Machine-learning estimates, not calculations

InGaZnO4 (P2/m), Mg on In's site next to Sn on In's site, an ordered alloy
functional: ML-estimated HSE
pairing energy (Mg_In× + Sn_In• → (Mg_In–Sn_In)•, positive means attraction): 0.03 eV

cubic indium oxide, pair made of Sb on the In site and W on the In site
functional: estimated HSE
pairing energy (neutral pair from neutral constituents, positive means attraction): -0.86 eV